{"formula": "Ta3Se4", "sg": "Pa-3, #205", "case": "interstitial Se (Se_i) diffusion, path: the easiest", "xc": "ML-r²SCAN on a learned potential's paths", "Em [eV]": 0.55}
{"formula": "In2Sr", "sg": "Fd-3m, #227", "case": "neutral In vacancy, μ_In at the In-rich limit", "xc": "ML-r2SCAN", "formation energy [eV]": 1.23}
{"formula": "Ca2ZnN2", "sg": "C2/m", "case": "(010) surface, from the bulk band edges", "xc": "ML-r2SCAN", "E_vac − E_VBM [eV]": 3.40}
{"formula": "SnMg2GeP4", "sg": "I-4, #82", "case": "vanadium substitutional on Sn", "xc": "ML-r²SCAN with HSE06 band edges", "remark": "further charges may be stable", "(0/−) charge transition level above the VBM [eV]": 1.08}